Estimated by a model fitted to DFT

C in Fd-3m, I migration by the vacancy mechanism, diamond-cubic, on C's site, paired with a vacancy of C, charge -1
functional: ML-predicted HSE06
migration energy: 9.95 eV

ZnTe in F-43m, W_Zn–V_Zn pair in charge state -2, zinc-blende
functional: surrogate r2SCAN
migration enthalpy: 1.63 eV

WSe2, interstitially diffusing Fe carrying total charge +3, bulk 2H
functional: ML-predicted HSE06
activation energy for migration: 1.1 eV

rutile tin dioxide, vanadium interstitial migration, +2 charge state
functional: surrogate HSE06
migration barrier: 0.95 eV

CdTe in F-43m, 0 state of the N interstitial, zinc-blende
functional: ML-HSE06
kinetic barrier to long-range diffusion: 0.89 eV

SiC in F-43m, Ca_C + V_C complex, q = +2, 3C
functional: estimated HSE06
migration barrier: 5.6 eV

ZnS in F-43m, migration of interstitial fluorine, zinc-blende, charge -1
functional: ML-r2SCAN
hopping barrier for long-range diffusion: 1.14 eV

Ga2O3 in C2/m, W in interstitial configuration, q = 0, β-phase
functional: surrogate r2SCAN
diffusion barrier: 1.23 eV

Al2O3, As on interstitial sites in charge state +5, θ-phase
functional: ML-r2SCAN
kinetic barrier to long-range diffusion: 2.21 eV

Ge in Fd-3m, Ru migration by the interstitial mechanism, diamond-cubic, charge +2
functional: ML-r2SCAN
migration barrier: 0.87 eV

La2O3 in P-3m1, Se substituting O and migrating via a O vacancy with charge 0, hexagonal
functional: ML-r2SCAN
long-range migration barrier: 1.9 eV

Cu2O in Pn-3m, P in interstitial configuration with charge -1, cuprite
functional: ML-predicted r2SCAN
diffusion barrier: 0.81 eV

bulk hexagonal BN, Cr_int [+2]
functional: ML-predicted r2SCAN
migration barrier: 0.54 eV

SiO2, interstitial I atom in the -1 charge state, α-quartz
functional: estimated HSE06
kinetic barrier to long-range diffusion: 0.34 eV

rhombohedral LaAlO3, Ta_i^0
functional: ML-estimated r2SCAN
energy barrier for diffusion (excluding formation): 1.65 eV

CaF2 in Fm-3m, mobile interstitial I with charge +1, fluorite-type
functional: ML-predicted r2SCAN
migration enthalpy: 1.13 eV

HfSiO4, P on O moving with a neighbouring V_O, q = +3, zircon-type
functional: surrogate HSE06
migration energy: 2.64 eV

rock-salt MgO, mobile interstitial Fe in the +3 charge state
functional: ML-r2SCAN
activation energy for migration: 0.99 eV

BeO in P63mc, Cr migration by the interstitial mechanism, wurtzite, charge +3
functional: surrogate HSE06
diffusion barrier: 2.21 eV

bixbyite Y2O3, Pd_int with charge +3
functional: surrogate r2SCAN
rate-limiting migration barrier: 1.66 eV

YOF, interstitial Au in charge state -1, rhombohedral
functional: estimated r2SCAN
migration enthalpy: 1.42 eV

TiO2 in P42/mnm, Zn_Ti–V_Ti pair in the -6 charge state, rutile
functional: ML-HSE06
migration barrier: 1.57 eV

GeO2 in P42/mnm, I interstitial with charge +3, rutile
functional: ML-predicted r2SCAN
hopping barrier for long-range diffusion: 1.61 eV

GaAs in F-43m, migration of interstitial rhenium, zinc-blende, charge +1
functional: ML-estimated r2SCAN
migration barrier: 1.16 eV

HfO2, mobile interstitial Ti with charge +1, polar orthorhombic
functional: estimated HSE06
energy barrier for diffusion (excluding formation): 2.8 eV

BAs, Ta_B bound to a nearest-neighbour B vacancy in the +1 charge state, zinc-blende
functional: estimated r2SCAN
migration barrier: 4.06 eV

GaP in F-43m, +3 state of vacancy-mediated As_P (V_P partner), zinc-blende
functional: ML-estimated r2SCAN
hopping barrier for long-range diffusion: 2.32 eV

Sc2O3, +3 state of Re on interstitial sites, bixbyite
functional: ML-estimated r2SCAN
migration enthalpy: 2.37 eV

ZrO2 in P42/nmc, mobile interstitial Fe with charge +4, tetragonal
functional: ML-r2SCAN
long-range migration barrier: 2.05 eV

GaSb in F-43m, Ba migration by the vacancy mechanism, zinc-blende, on Ga's site, paired with a vacancy of Ga, charge -4
functional: ML-HSE06
rate-limiting migration barrier: 2.35 eV

Si2N2O in Cmc21, vacancy-assisted S on N sites (with V_N) carrying total charge 0, orthorhombic
functional: estimated r2SCAN
rate-limiting migration barrier: 4.77 eV

Au in Fm-3m, vacancy-mediated Sn_Au (V_Au partner), fcc
functional: estimated r2SCAN
hopping barrier for long-range diffusion: 0.68 eV